Estimates from a network trained on simulations for possibly hypothetical materials (not simulated directly).

[ML-r2SCAN meta-GGA] rhombohedral V5Pt2C3 (R-3m): negative ratio of transverse to axial strain = 0.293